Surrogate-model predictions (not simulated directly).

ML-DFT (r2SCAN) run on Mn4As2P4S3 (#191) finished: d ln M/d ln V = 0.6